1. Mg3ScBO6 in Pnma, #62, migration of the Mg vacancy, ion charge: 2, path: the easiest: ML-HSE06 on a learned potential's paths activation energy for migration 1.08 eV
2. SiB2 in P6/mmm, #191, migration of the B vacancy, path: the easiest: ML-r2SCAN on a learned potential's paths activation energy for migration 1.46 eV
3. BaSr2Ag4 in Immm, #71, migration of the Ag interstitial, path: the easiest: ML-r2SCAN on a learned potential's paths activation energy for migration 0.21 eV
4. ordered Ga0.75In0.25N in Cm, #8, migration of the N vacancy, ion charge: -3, path: the easiest: ML-HSE06 on a learned potential's paths activation energy for migration 2.11 eV
5. Ba2YFe2BiO7 in Ima2, Ba migration by the vacancy mechanism, charge: 2, path: the easiest: ML-r2SCAN+U on a learned potential's paths activation energy for migration 1.51 eV
6. Sc5Sn3N in P4/mmm, #123, migration of the Sc interstitial, ion charge: 3, path: the easiest: ML-r2SCAN on a learned potential's paths activation energy for migration 0.81 eV
7. BaTa2O6 in Pbam, #55, migration of the O vacancy, ion charge: -2, path: the easiest: ML-r2SCAN on a learned potential's paths activation energy for migration 0.64 eV
8. Y2In3Ge in Pmm2, Ge migration by the vacancy mechanism, path: the easiest: ML-r2SCAN on a learned potential's paths activation energy for migration 0.78 eV